Estimates for ideal, clean interfaces

At the ML-predicted r2SCAN+rVV10 level, a film of hexagonal Mg(0001) on cubic SrTiO3(110) (remark: this method failed a lab check: work of separation) shows a work of separation of 1.2 J/m^2.
According to ML-predicted r2SCAN+rVV10, Fm-3m ThO2(111) on R-3c Al2O3(0001) has a work of separation of 1.6 J/m^2.
According to ML-predicted r2SCAN+rVV10, a film of cubic Cu3Au(111) on cubic Li2Te(111) (remark: this method failed a lab check: work of separation) has a work of separation of 0.8 J/m^2.
According to ML-predicted r2SCAN+rVV10, I4/mmm MoSi2(101) on Fm-3m KBr(110) (remark: this method failed a lab check: work of separation) has a work of separation of 0.4 J/m^2.
At the ML-predicted r2SCAN+rVV10 level, a film of cubic K2Se(111) on tetragonal BiOCl(001) shows a work of separation of 0.2 J/m^2.
At the ML-predicted r2SCAN+rVV10 level, a film of tetragonal TiAl(001) on double perovskite Ca3WO6(001) (remark: this method failed a lab check: work of separation) shows a work of separation of 2.7 J/m^2.
At the ML-predicted r2SCAN+rVV10 level, a film of C15 MgCu2(111) on trigonal TiTe2(0001) shows a work of separation of 1.2 J/m^2.
At the ML-predicted r2SCAN+rVV10 level, a film of CsCl-type NdCd(110) on rock-salt LiI(110) (remark: this method failed a lab check: work of separation) shows a work of separation of 0.5 J/m^2.
According to ML-predicted r2SCAN+rVV10, a film of orthorhombic NiSi(111) on CrB-type NiB(010) has a work of separation of 3.3 J/m^2.
According to ML-predicted r2SCAN+rVV10, Fd-3m LiGa(111) on P63/mmc Nd(0001) has a work of separation of 1.5 J/m^2.
At the ML-predicted r2SCAN+rVV10 level, P63/mmc Dy(10-10) on Pm-3n W(100) shows a work of separation of 3.9 J/m^2.
According to ML-predicted r2SCAN+rVV10, a film of rhombohedral RbNdS2(10-11) on monoclinic PaOBr3(10-1) has a work of separation of 0.4 J/m^2.